According to ML-DFT-r2SCAN, Ca<sub>2</sub>Co<sub>2</sub>Ga<sub>3</sub> in C2/m has a Poisson ratio (ν) of 0.257.
At the ML-r2SCAN+rVV10 level, BaFeAgBi<sub>4</sub>Pt in R3m shows a Poisson ratio (ν) of 0.360.